# Learned estimates of DFT results for possibly hypothetical materials (not calculations)

Task: estimate the ML-r²SCAN with HSE06 band edges result for Mg at the Zn position in orthorhombic Zn3O(SeO4)2 (space group Cmm2) (in the growth that favours it most) (remark: further charges may be stable).
Answer: formation energy (EF = Eg/2) 0.2 eV

Task: estimate the ML model of the study of a defect (r²SCAN, against HSE06's band edges) result for the Co interstitial in hexagonal Al5C3N (space group P63/mmc) (remark: further charges may be stable).
Answer: defect formation energy E_f (EF at midgap, most favorable chemical potentials) 3.2 eV